{"compound": "C5Si2Ti6V6", "space_group": "No. 223", "system": "V/Si site exchange, charge: 0", "method": "ML-r²SCAN", "formation energy of a pair of neighbouring anti-site defects [eV]": 2.36}
{"compound": "6H-SiC(000-1) with a MgPd overlayer", "method": "ML-r²SCAN", "interfacial energy σ [J m-2]": 1.80}
{"compound": "Sr-Mg-Al compound SrMg6Al2", "space_group": "No. 166", "method": "ML-r²SCAN", "room-temperature resistivity [μΩ·cm]": 16.4}
{"compound": "lithium cadmium aluminum selenide (LiCd2AlSe4)", "space_group": "No. 143", "method": "ML-r2SCAN+rVV10", "hole eff. mass [m₀]": 1.27}
{"compound": "InSe", "space_group": "Pnnm", "system": "(010) surface, from the bulk band edges", "method": "ML-r²SCAN", "ionization energy [eV]": 6.22}
{"compound": "calcium neodymium niobium oxide (Ca2NdNbO6)", "space_group": "No. 7", "method": "ML-r²SCAN", "total (electronic + ionic) dielectric constant": 28.6}
{"compound": "film of GaP(110) on cubic LaAlO3(110), fit 2", "method": "ML-r2SCAN+rVV10 with HSE06 band edges", "Ev(GaP) - Ev(LaAlO3) [eV]": 3.33}
{"compound": "a-Si0.86Ti0.14O2", "method": "ML-r²SCAN", "remark": "a learned potential made the glass", "DC dielectric constant": 4.53}
{"compound": "Ni8Pt2Al", "space_group": "C2/m", "method": "ML-r²SCAN", "E_f [eV per atom]": -0.18}
{"compound": "amorphous Si54Ta46 oxide", "method": "ML-r2SCAN+rVV10", "remark": "a learned potential made the glass", "gravimetric density [g/cm^3]": 4.70}
{"compound": "BiScO3/Ca0.5Ba0.5SnO3 heterojunction on a (001) BiScO3 substrate", "method": "an ML model of a dielectric-dependent hybrid + SOC", "remark": "this method failed a lab check", "Ec(Ba0.5Ca0.5SnO3) - Ec(BiScO3) [eV]": -0.96}
{"compound": "ZrN(110) (rock salt structure)/Cr(110) interface", "method": "ML-r2SCAN+rVV10", "remark": "this method failed a lab check", "ideal work of separation [J m-2]": 3.64}
{"compound": "a-Te59Si24Ge17", "method": "ML-r2SCAN+rVV10", "remark": "a learned potential made the glass", "gravimetric density [g/cm^3]": 4.65}
{"compound": "vanadium zinc arsenide (V6ZnAs)", "space_group": "No. 187", "method": "ML-GGA-PBEsol", "estimated band gap [eV]": 0.00}
{"compound": "O12P3RuSiTa", "space_group": "No. 161", "method": "ML-HSE06", "estimated band gap [eV]": 2.61}
{"compound": "ZnTe(001) with a Ta3B4 overlayer", "method": "ML-r²SCAN", "interfacial energy σ [J m-2]": 1.80}